Surrogate-model predictions

With ML-r²SCAN with HSE06 band edges, we obtain for TaAl3 on diamond(111) (remark: this method failed a lab check) an n-type barrier height of 4.37 eV.

With ML-r²SCAN with HSE06 band edges, we obtain for a MgIr₂ contact to BeTe(001) (remark: this method failed a lab check) an n-type barrier height of 1.78 eV.

With ML-r²SCAN with HSE06 band edges, we obtain for Nb3Rh on AlP(001) (remark: this method failed a lab check) an n-type barrier height of 0.57 eV.

With ML-r²SCAN with HSE06 band edges, we obtain for Ti3Pd5 on 4H-SiC(000-1) (remark: this method failed a lab check) an n-type barrier height of 1.39 eV.

With ML-r²SCAN with HSE06 band edges, we obtain for HfGe2 on GaN(0001) (remark: this method failed a lab check) an n-type barrier height of 0.43 eV.

Calculations on an IrGe contact to GaN(101̄0) with ML-r²SCAN with HSE06 band edges (remark: this method failed a lab check) yield an n-type barrier height of 1.06 eV.

Calculations on Nb3Au2 on AlN(0001) with ML-r²SCAN with HSE06 band edges (remark: this method failed a lab check) yield an n-type barrier height of 2.51 eV.

With ML-r²SCAN with HSE06 band edges, we obtain for a BeCo contact to c-BN(001) (remark: this method failed a lab check) an n-type barrier height of 3.26 eV.

Calculations on a ScGa contact to BeTe(001) with ML-r²SCAN with HSE06 band edges (remark: this method failed a lab check) yield an n-type barrier height of 1.42 eV.

With ML-r²SCAN with HSE06 band edges, we obtain for a NiB contact to InGaAs₂(110) (remark: this method failed a lab check) an n-type barrier height of -0.14 eV.

With ML-r²SCAN with HSE06 band edges, we obtain for a TaPd₃ contact to β-Ga₂O₃(2̄01) (remark: this method failed a lab check) an n-type barrier height of 0.18 eV.

With ML-r²SCAN with HSE06 band edges, we obtain for Er3Si5 on GaN(10-10) (remark: this method failed a lab check; 4f levels left out) an n-type barrier height of 0.66 eV.

Calculations on a Rh₂Ge contact to ZnO(0001) with ML-r²SCAN with HSE06 band edges (remark: this method failed a lab check) yield an n-type barrier height of 0.12 eV.

Calculations on a SrGe contact to AlAs(001) with ML-r²SCAN with HSE06 band edges (remark: this method failed a lab check) yield an n-type barrier height of 0.63 eV.

Calculations on a LaIr₅ contact to β-Ga₂O₃(001) with ML-r²SCAN with HSE06 band edges (remark: this method failed a lab check) yield an n-type barrier height of 0.37 eV.

With ML-r²SCAN with HSE06 band edges, we obtain for a ScRe₂ contact to Ge(110) (remark: this method failed a lab check) an n-type barrier height of 0.45 eV.

Calculations on VAu2 on ZnO(0001) with ML-r²SCAN with HSE06 band edges (remark: this method failed a lab check) yield an n-type barrier height of -0.59 eV.

Calculations on ZrN on GaP(110) with ML-r²SCAN with HSE06 band edges (remark: this method failed a lab check) yield an n-type barrier height of 1.12 eV.

With ML-r²SCAN with HSE06 band edges, we obtain for a TaV₂ contact to Si(111) (remark: this method failed a lab check) an n-type barrier height of 0.42 eV.

Calculations on a ScPd contact to Si(111) with ML-r²SCAN with HSE06 band edges (remark: this method failed a lab check) yield an n-type barrier height of 0.26 eV.

With ML-r²SCAN with HSE06 band edges, we obtain for a CoSb contact to diamond(110) (remark: this method failed a lab check) an n-type barrier height of 4.16 eV.

With ML-r²SCAN with HSE06 band edges, we obtain for a NbB₂ contact to 3C-SiC(110) (remark: this method failed a lab check) an n-type barrier height of 0.64 eV.

With ML-r²SCAN with HSE06 band edges, we obtain for a LaZn contact to Ga₂AsP(001) (remark: this method failed a lab check) an n-type barrier height of 0.71 eV.

Calculations on a Ti₂Cu₃ contact to AlN(0001) with ML-r²SCAN with HSE06 band edges (remark: this method failed a lab check) yield an n-type barrier height of 2.81 eV.